Surrogate-model predictions

ML-estimated HSE06 hybrid DFT predicts that In on Zn's site next to interstitial Co in ZnTe (F-43m) has a binding energy of the complex (energy released on pairing) for In_{Zn}⁺¹ + Coᵢ⁰ ⇌ (In_{Zn}–Coᵢ)⁺¹ of 0.08 eV.

ML-predicted HSE06 hybrid DFT gives a pair made of oxygen-site tellurium and hafnium-site calcium in monoclinic HfO₂ (P2₁/c) a binding energy of the complex (energy released on pairing) for neutral defects of 3.45 eV.